At the ML-HSE06 with spin–orbit coupling level, ZnTe/MgSe (substrate: Zn0.125Cd0.875Se(001)) (remark: this method failed a lab check) shows a hole barrier from the first layer into the second of 1.76 eV.